amorphous Si9S14Se77 by ML-r²SCAN+D3 (remark: a learned potential made the glass) => energy of formation (E_form) -0.05 eV/atom
amorphous Si0.42Mg0.36Y0.22O1.06N0.32 by ML-r2SCAN meta-GGA (remark: a learned potential made the glass) => energy of formation (E_form) -2.67 eV/atom
amorphous Si0.56Al0.44O0.89N0.59 by ML-r2SCAN meta-GGA (remark: a learned potential made the glass) => energy of formation (E_form) -2.18 eV/atom
amorphous Al0.76Si0.24O1.16N0.31 by ML-r2SCAN meta-GGA (remark: a learned potential made the glass) => energy of formation (E_form) -2.62 eV/atom
amorphous MgO/TiO2-doped SiO2 (11 mol% MgO and 8 mol% TiO2) by ML-r2SCAN meta-GGA (remark: a learned potential made the glass) => energy of formation (E_form) -2.92 eV/atom
amorphous Se31S28Ge16As14Si11 by ML-r²SCAN+D3 (remark: a learned potential made the glass) => energy of formation (E_form) -0.26 eV/atom
amorphous Ta2O5-SrO-MgO (molar ratio 30.7:43.1:26.1) by ML-r2SCAN meta-GGA (remark: a learned potential made the glass) => energy of formation (E_form) -3.07 eV/atom
amorphous Ge23As23S54 by ML-r²SCAN+D3 (remark: a learned potential made the glass) => energy of formation (E_form) -0.16 eV/atom
amorphous S64Si36 by ML-r²SCAN+D3 (remark: a learned potential made the glass) => energy of formation (E_form) -0.61 eV/atom
amorphous MgO-Ta2O5 (molar ratio 75:25) by ML-r2SCAN meta-GGA (remark: a learned potential made the glass) => energy of formation (E_form) -2.93 eV/atom
amorphous S54As35Si11 by ML-r²SCAN+D3 (remark: a learned potential made the glass) => energy of formation (E_form) -0.24 eV/atom
amorphous Si0.84Ta0.13Al0.03O1.73N0.21 by ML-r2SCAN meta-GGA (remark: a learned potential made the glass) => energy of formation (E_form) -2.66 eV/atom
amorphous Te70Si16Ge14 by ML-r²SCAN+D3 (remark: a learned potential made the glass) => energy of formation (E_form) 0.05 eV/atom
amorphous Al61As39 oxynitride with 24% N by ML-r2SCAN meta-GGA (remark: a learned potential made the glass) => energy of formation (E_form) -2.24 eV/atom
amorphous Si82Sr18 oxide by ML-r2SCAN meta-GGA (remark: a learned potential made the glass) => energy of formation (E_form) -2.99 eV/atom
amorphous Si79Al18Sc3 oxide by ML-r2SCAN meta-GGA (remark: a learned potential made the glass) => energy of formation (E_form) -2.96 eV/atom
amorphous SiO2-Al2O3-La2O3 (molar ratio 85.1:9.8:5.2) by ML-r2SCAN meta-GGA (remark: a learned potential made the glass) => energy of formation (E_form) -3.02 eV/atom
amorphous Te79Ga13Si8 by ML-r²SCAN+D3 (remark: a learned potential made the glass) => energy of formation (E_form) -0.03 eV/atom
amorphous Se oxynitride with 35% N by ML-r2SCAN meta-GGA (remark: a learned potential made the glass) => energy of formation (E_form) -1.00 eV/atom
amorphous S41Sb36Se19Ga4 by ML-r²SCAN+D3 (remark: a learned potential made the glass) => energy of formation (E_form) -0.24 eV/atom
amorphous Te44Se24Ge12Ga12Sb8 by ML-r²SCAN+D3 (remark: a learned potential made the glass) => energy of formation (E_form) -0.14 eV/atom
amorphous La45As44Y11 oxynitride with 21% N by ML-r2SCAN meta-GGA (remark: a learned potential made the glass) => energy of formation (E_form) -2.58 eV/atom
amorphous Te48Se33Sb12Ga7 by ML-r²SCAN+D3 (remark: a learned potential made the glass) => energy of formation (E_form) -0.07 eV/atom
amorphous Ge11Si7Te82 by ML-r²SCAN+D3 (remark: a learned potential made the glass) => energy of formation (E_form) 0.08 eV/atom